Estimates for ideal, clean interfaces

InAs(110)/PbSe(100) was studied in ML-predicted r2SCAN+rVV10, where its work of separation equals 0.32 J/m².
Within ML-predicted r2SCAN+rVV10, Ir₃Si(001)/ZrTe(10-10) is found to have a work of separation of 2.24 J/m².
CaS(100)/Ba₄As₂O(001) was studied in ML-predicted r2SCAN+rVV10, where its work of separation equals 0.49 J/m².
YMg(100)/InTaO₄(110) was studied in ML-predicted r2SCAN+rVV10 (remark: this method failed a lab check: work of separation), where its work of separation equals 3.31 J/m².
Within ML-predicted r2SCAN+rVV10, Nb₃B₄(001)/Re(10-10) is found to have a work of separation of 4.91 J/m².
Within ML-predicted r2SCAN+rVV10, P63/mmc Ho(0001) on F-43m BeSe(111)A (remark: this method failed a lab check: work of separation) is found to have a work of separation of 2.03 J/m².
Within ML-predicted r2SCAN+rVV10, Ni₂Ge(100)/NdAlO₃(01-12) (remark: this method failed a lab check: work of separation) is found to have a work of separation of 1.49 J/m².
P21/m PbTi3O7(100) on Fm-3m Ar(100) was studied in ML-predicted r2SCAN+rVV10, where its work of separation equals 0.23 J/m².
cubic HfO₂(111)/InSe(0001) [P6₃/mmc] was studied in ML-predicted r2SCAN+rVV10, where its work of separation equals 0.24 J/m².
VB₂(10-12)/Na₃AgO₂(110) was studied in ML-predicted r2SCAN+rVV10 (remark: this method failed a lab check: work of separation), where its work of separation equals 2.36 J/m².
Within ML-predicted r2SCAN+rVV10, Cr(110)/Al-terminated Ta₂AlC(0001) (remark: this method has passed no lab check, and failed one on pairs that react) is found to have a work of separation of 3.74 J/m².
YbHg(110)/Ta₂Te₃(20-1) was studied in ML-predicted r2SCAN+rVV10, where its work of separation equals 1.27 J/m².
Within ML-predicted r2SCAN+rVV10, Sb₂S₃(101)/GaP(110) is found to have a work of separation of 0.77 J/m².
Within ML-predicted r2SCAN+rVV10, SrCN₂(11-20)/SrAs(10-10) is found to have a work of separation of 0.79 J/m².
Y₅Si₃(0001)/hexagonal CdSe(0001)B was studied in ML-predicted r2SCAN+rVV10 (remark: this method failed a lab check: work of separation), where its work of separation equals 1.86 J/m².
Within ML-predicted r2SCAN+rVV10, TiGa₃(112)/UO₃(100) (remark: this method failed a lab check: work of separation) is found to have a work of separation of 1.46 J/m².
Within ML-predicted r2SCAN+rVV10, SnSe(100) [Pnma]/LaCuOSe(101) is found to have a work of separation of 0.68 J/m².
Ni₃Si(100)/Nb₄N₅(001) was studied in ML-predicted r2SCAN+rVV10, where its work of separation equals 3.25 J/m².
Within ML-predicted r2SCAN+rVV10, Cr₃C₂(101)/CuInSe₂(110) (remark: this method failed a lab check: work of separation) is found to have a work of separation of 2.28 J/m².
Within ML-predicted r2SCAN+rVV10, ThGe(100)/YSb(100) is found to have a work of separation of 1.61 J/m².
Within ML-predicted r2SCAN+rVV10, cubic TaN(100)/CsPbCl₃(100) (remark: this method failed a lab check: work of separation) is found to have a work of separation of 0.79 J/m².
Within ML-predicted r2SCAN+rVV10, TaB₂(10-12)/Ag₂F(01-11) is found to have a work of separation of 3 J/m².
Within ML-predicted r2SCAN+rVV10, PdTe(10-10)/CaO₂(001) (remark: this method failed a lab check: work of separation) is found to have a work of separation of 0.29 J/m².
Within ML-predicted r2SCAN+rVV10, Li(100)/AlF₃(10-14) (remark: this method failed a lab check: work of separation) is found to have a work of separation of 1.18 J/m².